Approximate values: calculated results with some random noise added.

For P63/mmc MnAs(10-10) on P-4m2 Si3Ge(112) [diamond structure (110)] (remark: this method failed a lab check: work of separation), we find the approximate r2SCAN+rVV10 work of separation to be about 1.92 J/m^2.
Applied to TiAl(101)/Bi2Te3(0001) (remark: this method failed a lab check: work of separation), approximate r2SCAN+rVV10 gives the work of separation as 0.9 J/m^2.
The work of separation obtained with approximate r2SCAN+rVV10 for Fm-3m Ag(111) on P4/mbm Nb3B2(110) is 3.47 J/m^2.
According to approximate r2SCAN+rVV10, the work of separation for Cu(001) on a SnO2(101) substrate (remark: this method failed a lab check: a work of adhesion's change between two substrates) equals 1.69 J/m^2.
